## cubic sodium gallium silicide (NaGaSi) [F4̄3m, cubic], for T = 300 K
ML-r2SCAN meta-GGA results
median speed (heat carriers): 2.86 km/s

## Ca3Cu2Ni(PO4)4 [P21], at 300 K
ML-r2SCAN+U results
median speed (heat carriers): 2.80 km/s

## orthorhombic ZnLuON [Pmc2₁, orthorhombic], for T = 300 K
ML-r2SCAN meta-GGA results
median speed (heat carriers): 2.42 km/s

## Ra3NiRu2O9 [P63/mmc], at 300 K
ML-r2SCAN+U results
median speed (heat carriers): 2.35 km/s

## orthorhombic lithium silver selenide (Li₃AgSe₂) [Ibam, orthorhombic], for T = 300 K
ML-r2SCAN meta-GGA results
median speed (heat carriers): 1.77 km/s

## CaCuNiF6 [P42nm], at 300 K
ML-r2SCAN+U results
median speed (heat carriers): 2.53 km/s

## monoclinic Li₂CoSiS₄ [Pc, monoclinic], for T = 300 K
ML-r2SCAN meta-GGA results
median speed (heat carriers): 2.74 km/s

## BaSr(SO4)2 [R-3], at 300 K
ML-r2SCAN meta-GGA results
median speed (heat carriers): 2.25 km/s

## monoclinic AgInSi₂O₆ [C2/c, monoclinic], for T = 300 K
ML-r2SCAN meta-GGA results
median speed (heat carriers): 2.51 km/s

## monoclinic strontium gold yttrium sulfide (SrAuYS₃) [P2₁/m, monoclinic], for T = 300 K
ML-r2SCAN meta-GGA results
median speed (heat carriers): 1.92 km/s

## rhombohedral rubidium yttrium bromide (Rb₃Y₂Br₉) [R3̄c, rhombohedral], for T = 300 K
ML-r2SCAN+rVV10 results
median speed (heat carriers): 1.185 km/s

## monoclinic SmGd₇Mo₈O₃₂F₈ [C2/m, monoclinic], for T = 300 K
ML-r2SCAN meta-GGA results
median speed (heat carriers): 2.36 km/s